Machine-learning estimates, not calculations

When a trigonal Ag₂F(011̄1)/tetragonal K₂UO₄(001) stack is calculated with ML-predicted r2SCAN+rVV10 (remark: this method failed a lab check: work of separation), the work of separation is 0.48 J/m². We ran ML-predicted r2SCAN+rVV10 on a cubic LaSn₃(110)/orthorhombic AuSn₄(010) stack and found that its work of separation is 1.14 J/m². When a cubic Ta(100)/cubic LaCd(110) stack is calculated with ML-predicted r2SCAN+rVV10, the work of separation is 2.75 J/m². When a tetragonal Ta₂Ni(110)/hexagonal Y₅Si₃(0001) stack is calculated with ML-predicted r2SCAN+rVV10, the work of separation is 3.71 J/m².